According to ML-r2SCAN+rVV10, Tl16TiSn7Se8S16 in Cm has an estimated band gap E_g of 1.39 eV.
At the ML-DFT (r2SCAN) level, Cr1 O5 Sr2 in P2_1/c shows an estimated band gap E_g of 1.88 eV.